Surrogate-model predictions

ML-HSE06 predicts that K at a site normally held by Si adjacent to Al on the Si sublattice in alpha-quartz SiO2 (remark: shallow levels aren't counted) has a E(+1/0) − E_VBM of 1.12 eV.
estimated HSE06 gives the Cl interstitial directly beside N at a site normally held by Ge in germanium a binding energy (Fermi level at the valence band's top) of 1.23 eV.
ML-estimated HSE06 predicts that one F atom in an interstitial position adjacent to Si on the O sublattice in wurtzite ZnO has a E_B (neutral) of 2.05 eV.
estimated HSE06 predicts that Fe(i) in charge state +1 in zircon, ZrSiO4 has a hopping barrier for long-range diffusion of 0.44 eV.
ML-HSE06 predicts that the 1NN complex of the Mn_Si substitutional defect with the Ti-on-Si substitution in beta-Si3N4 has a binding energy (positive if they attract) (Fermi level at the valence band's top) of 0.16 eV.
estimated HSE06 predicts that the Zr_Ga-O_i pair in wurtzite GaN (P63mc) (remark: shallow levels aren't counted) has a transition level above valence band (+1/-1) of 2.07 eV.
ML-estimated r2SCAN predicts that Mg(Si) diffusing via V(Si) in charge state -1 in SiC (P63mc) (4H) has an activation energy for migration of 4.26 eV.
surrogate HSE06 gives the 1NN complex of Ni occupying one Al site with substitutional Cd on the Al site in θ-Al2O3 an energy lowering upon pairing, Cd_Al(0) + Ni_Al(+1) → Cd_Al–Ni_Al(+1) of 0.33 eV.
estimated HSE06 gives the V_Al-Li_i pair in zinc-blende AlAs (F-43m) (remark: shallow levels aren't counted) a E_C − ε(+1/0) of 1.85 eV.
ML-predicted HSE06 gives a Cl interstitial paired with a Cr atom at an interstitial site in diamond cubic Si (Fd-3m) a pair binding energy for a Fermi level at the conduction band's bottom of 1.07 eV.
ML-predicted HSE06 predicts that the In_Ge substitutional defect and Al on the Ge sublattice side by side in quartz-type GeO2 (remark: shallow levels aren't counted) has a 0/-1 level relative to the VBM of 1.45 eV.
ML-predicted HSE06 gives Sn_i in the +4 charge state in ZrO2 (tetragonal) a migration energy of 2.49 eV.
ML-estimated HSE06 predicts that the Ga monovacancy paired with substitutional Sn on the Zn site at nearest-neighbour distance in InGaZnO4 (P2/m) (an ordered alloy) has a stabilization energy of the pair in Sn_Zn(+2) + v_Ga(-2) → Sn_Zn–v_Ga(0) of 1.85 eV.
ML-estimated HSE06 gives a Ti atom occupying a B site next to a K_i interstitial in c-BN (remark: shallow levels aren't counted) a transition level above valence band (+2/+1) of 2.87 eV.
ML-estimated HSE06 predicts that a complex of a silicon atom occupying an oxygen site and a Ta_Si substitution in Si2N2O (Cmc21) (remark: shallow levels aren't counted) has a thermodynamic charge transition level (+2/+1) from the valence band of 1.11 eV.
ML-predicted HSE06 gives the Lu_Hf-Co_i complex in monoclinic HfO2 a binding energy of the pair in charge state +1 of 0.66 eV.